Estimated by a model fitted to DFT

Q: What does surrogate r2SCAN+rVV10 give for cubic BaZrO₃(100) deposited on β-KBiS₂(101̄4)?
A: The work of separation is 1.3 J/m².

Q: What does surrogate r2SCAN+rVV10 give for tetragonal ZrO₂(001) deposited on cubic CsBr(110)?
A: The work of separation is 0.4 J/m².

Task: estimate the surrogate r2SCAN+rVV10 result for V(110) on Pt-ended PtCoO2(0001) (delafossite structure) (remark: this method has passed no lab check, and failed one on pairs that react).
Answer: work of separation 7.7 J/m²

Task: estimate the surrogate r2SCAN+rVV10 result for K(110)/N-terminated ε-TaN-type TaN(112̄1) (remark: this method has passed no lab check, and failed one on pairs that react).
Answer: work of separation 1.3 J/m²

Q: What does surrogate r2SCAN+rVV10 give for pyrochlore La₂Sn₂O₇(100) deposited on scheelite CaWO₄(001)?
A: The work of separation is 1.2 J/m².

Task: estimate the surrogate r2SCAN+rVV10 result for Ce(111)/tetragonal zirconia-type ZrO₂(001) (remark: this method failed a lab check: a work of adhesion's change between two substrates).
Answer: work of separation 2 J/m²

Q: What does surrogate r2SCAN+rVV10 give for Pmmn Cu3Al(100) on R-3m PtCoO2(0001)?
A: The work of separation is 5.3 J/m².

Q: What does surrogate r2SCAN+rVV10 give for hexagonal Ho(101̄0) deposited on δ-Ni₂Si(101)?
A: The work of separation is 3.8 J/m².